compound, symmetry, case, functional, result
TiNi2Pd6, C2/m, (100) surface, an ML model of the study of adsorption in HSE06+D4 (starting from r²SCAN+rVV10's structures), energy change on sulfur adsorption using the HSE06 hybrid functional with Grimme's D4 dispersion -2.18 eV
(110) BaPd surface, Fm3̄m, -, "ML-BEEF-vdW, on RPBE's structures", BEEF-vdW hydrogen adsorption energy E_ads -0.28 eV
(101) Hf₂Co₄Ir₄N surface, I4/m, -, ML-RPBE, O adsorption energy (RPBE) -0.75 eV
(121̄) Sr₃Sn₂As₄ surface, C2/c, -, an ML model of the study of adsorption in HSE06 (starting from r²SCAN+rVV10's structures), HSE06-calculated sulfur adsorption energy ΔE_S -0.68 eV
(311̄) U₂Fe₂C₃ surface, C2/m, -, an ML model of the study of adsorption in HSE06+D4 (starting from r²SCAN+rVV10's structures), energy change on sulfur adsorption using the HSE06 hybrid functional with Grimme's D4 dispersion -2.63 eV
(101̄4) Hf₃V₃CS₂N₃ surface, R3m, -, ML-RPBE, H adsorption energy (RPBE) -0.41 eV
(110) Al₂GeSe surface, I4̄2d, -, an ML model of the study of adsorption in HSE06 (starting from r²SCAN+rVV10's structures), E_ads of CO (HSE06) -0.47 eV
(102) ScAl₇As surface, P4/nmm, -, ML-RPBE, RPBE adsorption energy of OH -1.23 eV
Sc5PdZn4, P4/mmm, (112) surface, ML-RPBE, C adsorption energy (RPBE) 1.57 eV
PdTiC2, Amm2, (001) surface, an ML model of the study of adsorption in HSE06+D4 (starting from r²SCAN's structures), energy change on hydrogen adsorption using the HSE06 hybrid functional with Grimme's D4 dispersion -0.53 eV
(112̄0) Ca₃Ag₈Al surface, R3m, -, an ML model of the study of adsorption in HSE06 (starting from r²SCAN's structures), E_ads of CO (HSE06) -0.88 eV
(111) CuGa₆ surface, C2/m, -, ML-RPBE, O adsorption energy (RPBE) 0.13 eV
(001) In₂SnGeAu₄ surface, Pmmn, -, ML-RPBE, RPBE adsorption energy of OH 0.21 eV
Sb3O2Se3, I4/mmm, (102) surface, ML-RPBE, N adsorption energy (RPBE) 1.81 eV
(101) TaTe₂ surface, P4₂/mnm, -, ML-RPBE, S adsorption energy (RPBE) -0.50 eV
Li2InPtHf2O8, P212121, (001) surface, ML-RPBE, O adsorption energy (RPBE) 2.38 eV